Estimated by a model fitted to DFT

## hexagonal PtSn(10-10)/orthorhombic PdSi(011) interface
estimated r²SCAN+rVV10 results
work of separation: 2.27 J m⁻²

## cubic AlAs(100)/tetragonal BaTiO3(100) interface
estimated r²SCAN+rVV10 results
work of separation: 1.83 J m⁻²